# Predictions of a model fitted to DFT for known or invented materials (not simulated directly)

ML-HSE06 with spin-orbit coupling where it matters predicts that tetragonal ordered Zr<sub>0.5</sub>Ti<sub>1.5</sub>GeO<sub>6</sub> (space group P4, tetragonal) has an electron effective mass of 2.43 m_e.
ML-r2SCAN+rVV10 predicts that Al<sub>0.35</sub>Si<sub>0.34</sub>Mg<sub>0.27</sub>B<sub>0.04</sub>O<sub>1.535</sub> glass (remark: a learned potential made the glass) has a Young's modulus of 102 GPa.
ML-HSE06+SOC gives a GaAs/In<sub>x</sub>Al<sub>1−x</sub>P (x = 0.5) heterostructure (substrate: InP(110)) (remark: this method failed a lab check) a hole barrier from the first layer into the second of 0.70 eV.
ML-r2SCAN+rVV10 gives triclinic Si<sub>16</sub>H<sub>14</sub>Bi<sub>4</sub>O<sub>5</sub> (space group P-1, triclinic) an electron effective mass of 0.80 m_e.